Approximate values: calculated results with some random noise added.

The value we adopt for the approximate r²SCAN+rVV10 with HSE06 band edges valence band step from Sr2ZnN2 to BaMoO4 of a tetragonal BaMoO4 (001)/tetragonal Sr2ZnN2 (001) stack is -3.92 eV.
In approximate HSE06 hybrid DFT, the association energy (Sr_Hf′ + Cu_i•• -> (Sr_Hf-Cu_i)•, positive = bound) associated with Sr on Hf's site next to interstitial Cu in monoclinic HfO2 (P21/c) is 1.09 eV.
The association energy (neutral pair from neutral constituents, positive = bound) for C substituting for As complexed with an interstitial H atom in c-BAs, according to approximate HSE06 hybrid DFT, is 2.78 eV.
Next is beryllium substituted for aluminum or indium at the interface between In0.5Al0.5As and the InP(001) substrate (1.43 x 10^14 cm^-2), where approximate HSE06 hybrid DFT puts the impurity segregation energy (interface minus bulk InP) at about -0.14 eV.
The approximate r2SCAN meta-GGA functional places the unrelaxed W_sep for a CaTi gate electrode on amorphous SiO2 (remark: a learned potential made the glass) at 2.5 J/m2.
For Mg substituting for In complexed with a P vacancy in ZB InP, the approximate HSE06 hybrid DFT association energy (neutral pair from neutral constituents, positive = bound) is about 2.02 eV.
The approximate r²SCAN+rVV10 with HSE06 band edges data give the conduction band step from WTeS to ZrSSe for a vertical ZrSSe/WTeS heterostructure of monolayers as about -0.3 eV.
Approximate r2SCAN meta-GGA puts the lowest energy found relative to the nearest-neighbour configuration for defects 4.5 Å apart in charge state +1 for Ge substituting for Ga complexed with In substituting for Ga in wurtzite GaN at 0.27 eV.
If approximate PBE0 is used for F substituting for O complexed with an interstitial H atom in α-Al2O3 (R-3c), the resulting association energy (F_O• + H_i′ -> (F_O-H_i)×, positive = bound) is 0.96 eV.
Using approximate r²SCAN (VASP, relaxed), we find that the dopant segregation energy referenced to the bulk for B for Si in plane 4 (site 1, with 4 Si as neighbours) at a contact of amorphous Ti0.50Si0.50 on Si, sample 26 is -0.82 eV.
When As on Si's site next to S on Si's site in diamond cubic Si (Fd-3m) is treated with approximate r2SCAN meta-GGA, the transition level ε(+/0) measured from the VBM is about 0.47 eV.
The conduction band step from Rb2Te to SrF2 obtained with approximate r²SCAN+rVV10 with HSE06 band edges for a cubic SrF2 (111)/cubic Rb2Te (111) stack is about 1.41 eV.
Next is a vertical BiOCl/Bi2Te2Se heterostructure of monolayers (remark: this method failed a lab check: barrier for holes), where approximate r²SCAN+rVV10 with HSE06 band edges puts the valence band step from BiOCl to Bi2Te2Se at about 2.24 eV.
The approximate HSE06 hybrid DFT prediction for the metastable transition level ε(+/0) measured from the VBM of F on O's site next to interstitial H in wurtzite ZnO (P63mc) is 1.02 eV.
Note on Cl as an interstitial at the interface of Al0.25Ga0.75N on GaN(0001) (2.85×10¹⁴ per cm²) (remark: a nearly equal site gives another shift): partition energy in Al0.25Ga0.75N relative to GaN with approximate HSE06 hybrid DFT is 0.0 eV.
Approximate HSE06 hybrid DFT predicts the energy barrier for three-dimensional migration for Te-vacancy-assisted migration of Te-site As in zinc-blende ZnTe (singly positive) to be 1.97 eV.
The approximate HSE06 hybrid DFT prediction for the migration barrier height along [0 0 1] of F_i migration in α-quartz SiO2 (singly negative) is about 0.15 eV.
